Estimates, from a fitted model

Columns: ML-estimated static dielectric constant; ML-estimated volume per atom [Å³]; ML-estimated formation enthalpy [eV/atom]; ML-estimated bandgap [eV]; ML-estimated Debye temperature θ_D [K]
potassium copper tin oxide K₄CuSn₂O₇ | 9 16.54 -1.7 2.35 339
rhombohedral strontium samarium niobium oxide Sr₃SmNb₃O₁₂ (R3̄m) | 35 13.64 -3.3 4.18 433
orthorhombic ZnMo₂Se₂O₁₁ (Cmc2₁) | 13 13.64 -1.5 3.15 318
calcium tungsten molybdenum oxide CaW₀.₉₉Mo₀.₀₁O₄ | 11 12.94 -2.8 4.76 340
Ba2MgGe2S7 | 9 26.3 -1.4 3.20 251
KAg2As | 13 25.3 -0.23 0.85 169
SrBr₀.₅I₁.₅ | 8 38.3 -2.1 5.45 146
PbTi0.16Hf0.84O3 | 110 14.01 -2.7 3.68 320
europium calcium zinc phosphide Eu₀.₈Ca₀.₂Zn₂P₂ | 18 20.4 -0.9 1.21 324
thallium molybdenum oxide Tl₂Mo₂O₇ | 19 17.01 -1.7 3.38 191
magnesium iron selenide MgFe₂Se₄ | 14 21.6 -0.65 0.51 228
P2Co2Se2O11 | 7.8 12.37 -1.7 3.81 409
La2HoPO7 | 15 13.87 -3.7 5.87 412
ErNbTeO6 (Pbcn) | 22 13.43 -2.6 3.44 359
orthorhombic dysprosium chromium tungsten sulfide DyCrWS₆ (Pna2₁) | 18 19.86 -1.1 1.00 289
InLuO3 | 12 13.58 -2.9 3.65 399